ML estimates for materials that may not exist.

ML-r²SCAN with HSE06's shift run on melt-quenched amorphous HfSiAlOxNy (Hf:Si:Al = 73:19:8, O:N = 50:50) (remark: a learned potential made the glass; this method failed a lab check) finished: estimated Tauc gap = 3.53 eV
ML-r²SCAN with HSE06's shift run on amorphous Y56Al25Cu19 oxide (remark: a learned potential made the glass; this method failed a lab check) finished: estimated Tauc gap = 4.28 eV
ML-r²SCAN with HSE06's shift run on melt-quenched amorphous Ga7Si88Te5 (remark: a learned potential made the glass; this method failed a lab check) finished: estimated Tauc gap = 1.20 eV
ML-r²SCAN with HSE06's shift run on amorphous Si78Ti22 oxide (remark: a learned potential made the glass; this method failed a lab check) finished: estimated Tauc gap = 4.97 eV